# Predictions of a model fitted to DFT for real and hypothetical materials (not simulated directly)

We ran ML-DFT (r2SCAN) on In1 N6 Ta3 (space group No. 33) (remark: without LO-TO splitting) and found that its highest-frequency Γ mode without LO–TO splitting is 890 cm-1.
We ran ML-BEEF-vdW, on RPBE's structures on the Cr1 Os2 Rh2(111) surface (space group No. 38) and found that its energy of adsorption E_ad of hydrogen at the BEEF-vdW level is -0.56 eV.